Learned estimates of DFT results (not simulated directly)

At the ML-r2SCAN+rVV10 level, Mn2SnS2Br2 (P21/c) shows a ΔH$_f$ of -0.95 eV per atom. At the ML-r2SCAN+U level, As2 Ca1 Ni1 O7 (P-1) shows a ΔH$_f$ of -1.89 eV per atom. According to ML-r2SCAN+U, Ir2 O6 V1 (P4$_2$/mnm) has a ΔH$_f$ of -1.53 eV per atom. According to ML-r2SCAN+rVV10, K2ReSiPb5O10 (P3m1) has a ΔH$_f$ of -1.74 eV per atom.